{"formula": "Ba2Ca3Al3Tl6Au2", "sg": "P63mc", "xc": "ML-r2SCAN", "formation enthalpy [eV/atom]": -0.49}
{"formula": "Y2SiO5", "sg": "C2/c", "case": "fluorine-for-oxygen substitution", "xc": "ML-r2SCAN with HSE06 band edges", "remark": "further charges may be stable", "acceptor ionization energy (0/-1) [eV]": 5.84}
{"formula": "Cr4FeSe2S5", "sg": "Imm2", "xc": "ML-r2SCAN", "compression modulus [GPa]": 82}
{"formula": "3C-SiC(001)–Cr3Si interface", "xc": "ML-r2SCAN with HSE06 band edges", "remark": "this method failed a lab check", "E_c − E_F at the interface [eV]": 0.39}
{"formula": "c-BN(110)–ScRe2 interface", "xc": "ML-r2SCAN", "interface energy per unit area [J m-2]": 3.39}
{"formula": "SrZr0.75Hf0.25O3/K0.5Ag0.5SbO3 interface on a (001) NaTaO3 substrate", "xc": "an ML model of a dielectric-dependent hybrid + SOC", "remark": "this method failed a lab check", "VBO (SrZr0.75Hf0.25O3 relative to K0.5Ag0.5SbO3) [eV]": -0.78}
{"formula": "Tl2ZrW3O12", "sg": "C2", "xc": "ML-r2SCAN and PBEsol+U", "low-frequency dielectric constant": 29.7}
{"formula": "(10-11)-oriented CaGa2Sb2 surface", "sg": "R-3m", "xc": "ML-r2SCAN", "workfunction [eV]": 3.82}
{"formula": "cubic LaPd3(100)/hexagonal Si3N4(10-10)", "xc": "ML-r2SCAN+rVV10 with HSE06 band edges", "remark": "this method failed a lab check", "E_c − E_F at the interface [eV]": 3.85}
{"formula": "CaMg3O4", "sg": "P-62c", "case": "neutral O vacancy, O-rich", "xc": "ML-r2SCAN", "energy of formation [eV]": 6.82}
{"formula": "ZrZn2 on InGaAs2(001)", "xc": "ML-r2SCAN", "interface energy per unit area [J m-2]": 0.04}
{"formula": "amorphous Si0.95O0.05 (mass density 2.470 g cm⁻³)", "xc": "ML-r2SCAN", "remark": "a learned potential made the glass", "static dielectric constant": 17.1}